Surrogate-model predictions (not calculations)

1. magnesium orthophosphate (Mg3(PO4)2) (C2/c, #15): ML-r²SCAN energy separation ΔE to the next valence band 0.007 eV
2. Ca2Zr7O16 (R-3, #148): ML-r²SCAN energy separation ΔE to the next valence band 0.019 eV